Within ML-HSE06 hybrid DFT, ordered Y$_2$Sn$_{0.5}$Ge$_{0.5}$Te$_{0.5}$Se$_{0.5}$ (P2$_1$/m) is found to have a predicted band gap E$_g$ of 0.00 eV. Within ML-r2SCAN+rVV10, amorphous Ga$_{0.33}$Mg$_{0.27}$Ta$_{0.22}$Hf$_{0.18}$O$_{1.68}$ (remark: a learned potential made the glass) is found to have a mass density of 6.49 g cm⁻³. Within ML-r2SCAN meta-GGA, a Sr$_2$GaN(010) slab (Cmcm) is found to have a WF of 2.82 eV. Within ML-r2SCAN+rVV10 with HSE06 band edges, a cubic CoAl(110)/hexagonal AlN(10$\bar{1}$0) stack (remark: this method failed a lab check) is found to have an n-type barrier height of 2.94 eV. Within ML-r2SCAN+rVV10, amorphous Sn$_{0.4}$Lu$_{0.31}$Ga$_{0.29}$O$_{1.7}$ (remark: a learned potential made the glass) is found to have a mass density of 7.15 g cm⁻³. TaNiSe$_5$ (Cmcm) was studied in ML-r2SCAN meta-GGA, where its bulk elastic modulus equals 31.6 GPa. Within ML-r2SCAN+rVV10, the cubic BAs(110)/MgPa$_2$O$_6$(101) (P4$_2$/mnm) interface (remark: this method failed a lab check) is found to have an ideal work of separation of 1.15 J/m^2. Within an ML model of a dielectric-dependent hybrid + spin-orbit coupling, PbSnO3/KNbO3 on AgNbO3(001) (remark: this method failed a lab check) is found to have a CBO (KNbO$_3$ − PbSnO$_3$) of -0.77 eV. Within ML-r2SCAN+rVV10, CuLiS2O4·8H2O (P-1) is found to have a formation energy from the elements of -1.10 eV per atom. Ba$_2$NPuO$_6$ (P2$_1$/c) was studied in ML-HSE06 hybrid DFT, where its predicted band gap E$_g$ equals 2.74 eV. Within ML-r2SCAN+rVV10, Sc$_2$SnTe (P6$_3$/mmc) is found to have a bulk elastic modulus of 66 GPa. Within ML-r2SCAN+rVV10, the (20-21) surface of ThMg2P2 (P-3m1) is found to have a surface energy of 1.01 J/m^2.